Surrogate-model predictions

- 3C-SiC (#216), Be substituting for Si complexed with Sr substituting for Si: ML-estimated HSE06 (remark: shallow levels aren't counted) (+/0) CTL above the VBM 0.28 eV
- monoclinic HfO2 (#14), Ti substituting for Hf complexed with Cr at an interstitial site: ML-HSE06 (remark: shallow levels aren't counted) (+/0) CTL above the VBM 3.31 eV